Rough figures, taken from calculations and perturbed at random

Crystal, Case, Functional, Remark, (3−/+) defect level above the top of the valence band [eV]
rutile (titanium(IV) oxide), F_O-V_Ti, approximate HSE06 hybrid DFT, sensitive to the host's soft mode; the host may rearrange around F_O–v_Ti(+1); F_O–v_Ti can rearrange into a lower defect, 0.88